MgY$_{4}$ZrN$_{6}$ (C2/m, #12)
functional: ML-DFT-HSE06
predicted band gap E$_{g}$: 1.33 eV

monoclinic AgCdF₃ (#14)
functional: ML-DFT-HSE06
predicted band gap E$_{g}$: 2.76 eV

ZnAlON (Pmc21)
functional: ML-GW (G₀W₀@r2SCAN)
predicted band gap E$_{g}$: 4.04 eV

ZnAl$_{2}$P$_{2}$Se (P$\bar{4}$2m, #111)
functional: ML-DFT-HSE06
predicted band gap E$_{g}$: 2.44 eV

Ba$_{8}$Sn$_{2}$S$_{3}$N$_{2}$O$_{4}$ (R$\bar{3}$m, #166)
functional: ML-DFT-HSE06
predicted band gap E$_{g}$: 1.56 eV

FrK$_{5}$F$_{6}$ (C2/m, #12)
functional: an ML model of an optimally tuned hybrid with spin-orbit coupling
predicted band gap E$_{g}$: 10.57 eV

Cu$_{2}$SnO$_{4}$ (Pbam, #55)
functional: ML-DFT-HSE06
predicted band gap E$_{g}$: 2.81 eV

Sr$_{9}$La$_{2}$O$_{12}$ (P$\bar{3}$m1, #164)
functional: ML-DFT-HSE06
predicted band gap E$_{g}$: 4.76 eV